Task: estimate the ML-r2SCAN meta-GGA result for triclinic MgO6PtTe in P-1.
Answer: transverse sound velocity 3.24 km s⁻¹

Task: estimate the ML-r2SCAN+rVV10 result for hexagonal Au2Bi3Sn3 in P63/mcm.
Answer: transverse sound velocity 1.084 km s⁻¹

Q: What does ML-r2SCAN+U give for monoclinic NbO32W7Zn16 in C2?
A: The transverse sound velocity is 2.34 km s⁻¹.

Task: estimate the ML-r2SCAN meta-GGA result for orthorhombic CeCuIn in Cmcm.
Answer: transverse sound velocity 2.02 km s⁻¹

Task: estimate the ML-r2SCAN meta-GGA result for Y4Sn3Ge3Ir7 in I4/mmm.
Answer: transverse sound velocity 2.41 km s⁻¹

Task: estimate the ML-r2SCAN meta-GGA result for LiY(CO3)2 in I-42d.
Answer: transverse sound velocity 3.44 km s⁻¹

Task: estimate the ML-r2SCAN meta-GGA result for Sc2MgRu in P4/mmm.
Answer: transverse sound velocity 3.07 km s⁻¹

Q: What does ML-r2SCAN meta-GGA give for rhombohedral CuGa3LaSc8 in R-3m?
A: The transverse sound velocity is 2.90 km s⁻¹.

Q: What does ML-r2SCAN meta-GGA give for KLi(AsO3)2 in P21/c?
A: The transverse sound velocity is 2.46 km s⁻¹.

Task: estimate the ML-r2SCAN meta-GGA result for monoclinic CaLa2Si3 in P21/c.
Answer: transverse sound velocity 3.03 km s⁻¹

Task: estimate the ML-r2SCAN meta-GGA result for hexagonal Ag2Ga3SnSr5Y4 in P-6m2.
Answer: transverse sound velocity 2.03 km s⁻¹

Q: What does ML-r2SCAN+rVV10 give for monoclinic CaGaSr in P21/m?
A: The transverse sound velocity is 2.03 km s⁻¹.

Q: What does ML-r2SCAN+U give for triclinic CrS5Ti2 in P-1?
A: The transverse sound velocity is 3.58 km s⁻¹.

Q: What does ML-r2SCAN meta-GGA give for EuAgAs in P63/mmc?
A: The transverse sound velocity is 2.11 km s⁻¹.

Q: What does ML-r2SCAN meta-GGA give for orthorhombic Al2InLaMg in Imm2?
A: The transverse sound velocity is 2.77 km s⁻¹.

Task: estimate the ML-r2SCAN meta-GGA result for monoclinic Ag4HfMgZn2 in C2/c.
Answer: transverse sound velocity 1.78 km s⁻¹

Task: estimate the ML-r2SCAN+rVV10 result for hexagonal AlBa2GaSe5 in P63mc.
Answer: transverse sound velocity 1.89 km s⁻¹

Q: What does ML-r2SCAN meta-GGA give for hexagonal GaLa3Mg3Zn2 in P-62m?
A: The transverse sound velocity is 2.12 km s⁻¹.

Q: What does ML-r2SCAN meta-GGA give for Zr2Pt3Si in R-3m?
A: The transverse sound velocity is 2.80 km s⁻¹.

Task: estimate the ML-r2SCAN meta-GGA result for monoclinic Pd4SiZr3 in Pm.
Answer: transverse sound velocity 2.13 km s⁻¹

Q: What does ML-r2SCAN+rVV10 give for Y4SiAsS2 in P2/m?
A: The transverse sound velocity is 3.49 km s⁻¹.

Q: What does ML-r2SCAN+rVV10 give for triclinic Ba4S10Y5 in P1?
A: The transverse sound velocity is 2.86 km s⁻¹.

Q: What does ML-r2SCAN meta-GGA give for LaRhSF in P4/nmm?
A: The transverse sound velocity is 2.64 km s⁻¹.

Task: estimate the ML-r2SCAN meta-GGA result for triclinic ordered CaZr0.5Ti0.5SiO5 in P-1.
Answer: transverse sound velocity 4.31 km s⁻¹

Q: What does ML-r2SCAN meta-GGA give for tetragonal Pt6SbSr in P4/mmm?
A: The transverse sound velocity is 1.65 km s⁻¹.

Q: What does ML-r2SCAN+U give for orthorhombic F8MnSe2Te in Cmmm?
A: The transverse sound velocity is 1.80 km s⁻¹.

Q: What does ML-r2SCAN meta-GGA give for hexagonal Al5BaMo2 in P-6m2?
A: The transverse sound velocity is 3.24 km s⁻¹.

Q: What does ML-r2SCAN meta-GGA give for orthorhombic CN3Ta4 in Fdd2?
A: The transverse sound velocity is 3.73 km s⁻¹.

Q: What does ML-r2SCAN meta-GGA give for InIrCl6 in R-3?
A: The transverse sound velocity is 1.67 km s⁻¹.

Q: What does ML-r2SCAN meta-GGA give for Cu4Co3Ga in P4/mmm?
A: The transverse sound velocity is 2.66 km s⁻¹.

Task: estimate the ML-r2SCAN meta-GGA result for tetragonal CuMgOSe in P4/nmm.
Answer: transverse sound velocity 2.45 km s⁻¹

Q: What does ML-r2SCAN meta-GGA give for tetragonal GeHf2Si4V3Zr2 in P4mm?
A: The transverse sound velocity is 3.61 km s⁻¹.